Machine-learning estimates for materials that may not exist.

The (130) surface of ZrY2S4 in Cmcm was studied in ML-r2SCAN meta-GGA, where its work function equals 2.83 eV.

Within ML-r²SCAN+rVV10, the Cr(110)/1L-SnS junction is found to have a unrelaxed work of separation of 4.24 J/m².